Surrogate-model predictions for known or invented materials (not simulated directly).

| Formula | Theory | Interface dipole barrier [eV] |
|---|---|---|
| cubic Ag(100) deposited on monoclinic ZrS₃(001) | ML-r2SCAN+rVV10 | -0.64 |